Machine-learning estimates, not calculations

surrogate r2SCAN+rVV10 gives Y2BiO2(103) deposited on TaN(11-20) (P-62m) a work of separation (WoS) of 1.65 J/m2.
surrogate r2SCAN+rVV10 predicts that V8N(100) deposited on orthorhombic SrZrO3(010) (remark: this method failed a lab check: work of separation) has a work of separation (WoS) of 2.37 J/m2.
surrogate r2SCAN+rVV10 predicts that ZrS(001) deposited on LaTe(100) has a work of separation (WoS) of 0.77 J/m2.
surrogate r2SCAN+rVV10 gives HfSiO4(101) deposited on Ca4As2O(001) a work of separation (WoS) of 1.52 J/m2.